Machine-learning estimates, not calculations

According to ML-r²SCAN+rVV10, an orthorhombic Cu2GeTe3 (010)/cubic ZrN (100) stack has a work of separation (WoS) of 1.03 J/m2.
At the ML-r²SCAN+rVV10 level, Fm-3m Rh2P(111) on F-43m SiGe(110) (remark: this method failed a lab check: work of separation) shows a work of separation (WoS) of 2.53 J/m2.
At the ML-r²SCAN+rVV10 level, a cubic CoSi (110)/cubic RbBr (110) stack (remark: this method failed a lab check: work of separation) shows a work of separation (WoS) of 0.35 J/m2.
According to ML-r²SCAN+rVV10, a cubic ScSb (100)/hexagonal NbSe2 (0001) stack has a work of separation (WoS) of 0.57 J/m2.
According to ML-r²SCAN+rVV10, Pm-3m CoAl(100) on Fd-3m CoCr2O4(110) (remark: this method failed a lab check: work of separation) has a work of separation (WoS) of 2.71 J/m2.
According to ML-r²SCAN+rVV10, a film of Rh (111) on rutile-type SiO2 (100) (remark: this method failed a lab check: a work of adhesion's change between two substrates) has an interfacial cleavage energy of 0.43 J/m2.
According to ML-r²SCAN+rVV10, Fm-3m Pt(100) on I-4 ZnGa2S4(100) (remark: this method failed a lab check: work of separation) has a work of separation (WoS) of 1.93 J/m2.
At the ML-r²SCAN+rVV10 level, a cubic ScS (100)/cubic Co (100) stack shows a work of separation (WoS) of 2.11 J/m2.
According to ML-r²SCAN+rVV10, a cubic Cu2O (110)/tetragonal SrS2 (112) stack has a work of separation (WoS) of 1.77 J/m2.
At the ML-r²SCAN+rVV10 level, an orthorhombic PtGe2 (110)/cubic SrHg (100) stack shows a work of separation (WoS) of 2.13 J/m2.
At the ML-r²SCAN+rVV10 level, a cubic Cu (111)/tetragonal BaO2 (110) stack (remark: this method failed a lab check: work of separation) shows a work of separation (WoS) of 0.68 J/m2.
According to ML-r²SCAN+rVV10, a tetragonal LaCuOSe (100)/orthorhombic CsPbBr3 (010) stack has a work of separation (WoS) of 0.62 J/m2.
At the ML-r²SCAN+rVV10 level, a tetragonal NbAs (001)/orthorhombic AlInN2 (110) [wurtzite (10-10)] stack (remark: this method failed a lab check: work of separation) shows a work of separation (WoS) of 2.96 J/m2.
At the ML-r²SCAN+rVV10 level, a film of Ce (111) on VB (101) (remark: this method has passed no lab check, and failed one on pairs that react) shows an interfacial cleavage energy of 3.43 J/m2.
At the ML-r²SCAN+rVV10 level, a hexagonal Os (10-10)/orthorhombic Ca2SnO4 (010) stack (remark: this method failed a lab check: work of separation) shows a work of separation (WoS) of 2.17 J/m2.
According to ML-r²SCAN+rVV10, a cubic TiRe (110)/trigonal BaMg2As2 (10-11) stack (remark: this method failed a lab check: work of separation) has a work of separation (WoS) of 1.67 J/m2.